Estimated by a model fitted to DFT

the PaIr3 (111)/Pd2Ge (11-21) interface was studied in ML-r2SCAN+rVV10, where its work of interfacial separation equals 3.42 J/m².
the CoSn (20-21)/YPt2 (111) interface was studied in ML-r2SCAN+rVV10, where its work of interfacial separation equals 2.99 J/m².
the Y5Si3 (0001)/Mg (0001) interface was studied in ML-r2SCAN+rVV10, where its work of interfacial separation equals 1.54 J/m².
Within ML-r2SCAN+rVV10, I4/mcm CoSn2(110) on P21/c Pt5Se4(001) is found to have a work of interfacial separation of 1.23 J/m².
Pm-3m Sc3InN(111) on Fm-3m LaTe(100) was studied in ML-r2SCAN+rVV10, where its work of interfacial separation equals 1.41 J/m².
the HgPo (100)/Cu2WS4 (001) interface was studied in ML-r2SCAN+rVV10 (remark: this method failed a lab check: work of separation), where its work of interfacial separation equals 0.26 J/m².
the Pd4S (100)/Ge2ON2 (110) interface was studied in ML-r2SCAN+rVV10 (remark: this method failed a lab check: work of separation), where its work of interfacial separation equals 2.61 J/m².
the Cu (111)/cubic LaAlO3 (110) interface was studied in ML-r2SCAN+rVV10 (remark: this method failed a lab check: work of separation), where its work of interfacial separation equals 1.12 J/m².
Within ML-r2SCAN+rVV10, Pnma SrZrO3(001) on Fd-3m Mg2GeO4(110) is found to have a work of interfacial separation of 3.1 J/m².
Within ML-r2SCAN+rVV10, the Ta2C (0001)/ScB12 (111) interface is found to have a work of interfacial separation of 8.16 J/m².
Pm-3m TiIr3(100) on Pm-3m SrMnO3(100) was studied in ML-r2SCAN+rVV10 (remark: this method failed a lab check: work of separation), where its work of interfacial separation equals 4.11 J/m².
Within ML-r2SCAN+rVV10, Pm-3n Nb3Sn(111) on Fm-3m Rh2P(111) is found to have a work of interfacial separation of 3.72 J/m².